{"compound": "Ge2InSbTe6", "space_group": "R3", "system": "at 300 K", "method": "ML-DFT (r2SCAN)", "isotopically pure lattice thermal conductivity [W m-1 K-1]": 1.49}
{"compound": "La2Pt9Zn(120) slab", "space_group": "Cmmm", "method": "ML-DFT (r2SCAN)", "surface energy per unit area [J m⁻²]": 1.59}
{"compound": "LaSc", "space_group": "Pmma", "method": "ML-DFT (r2SCAN)", "plasma energy ħω_p [eV]": 2.85}
{"compound": "largely disordered HfPt/a-HfO2 interface, interfacial oxygen 7 nm⁻²", "method": "ML-DFT (r2SCAN)", "remark": "a learned potential made the glass; this method failed a lab check", "effective work function of the metal on the dielectric [eV]": 3.91}
{"compound": "amorphous Ge30Si6S46Sb18", "method": "ML-DFT (r2SCAN)", "remark": "a learned potential made the glass", "static dielectric constant ε0": 17.1}
{"compound": "Ca2O20Si8Zr", "space_group": "I422", "system": "Er_Ca, in the growth that favours it most", "method": "ML-r2SCAN with HSE06 band edges", "remark": "further charges may be stable", "midgap formation energy [eV]": -0.46}
{"compound": "ScTi(100) slab", "space_group": "Pbcm", "method": "ML-DFT (r2SCAN)", "workfunction [eV]": 3.13}
{"compound": "Ba3Fe2O9Ti", "space_group": "P63mc", "method": "ML-r2SCAN+U and HSE06", "low-frequency dielectric constant": 31.9}